Crystal, Space group, Method, Electron-phonon resistivity at 300 K [uOhm cm]
Hf₆Sc₃Ir₃Os₆Ru₂, "P4/mmm, no. 123", ML-r²SCAN, 3.7
YSrC₂, "P6/mmm, no. 191", ML-r²SCAN, 41